Surrogate-model predictions

Ti$_2$O(01$\bar{1}$1)/MoSe$_2$(0001) by ML-predicted r2SCAN+rVV10 (remark: this method failed a lab check: work of separation) => work of separation per unit area 1.19 J m-2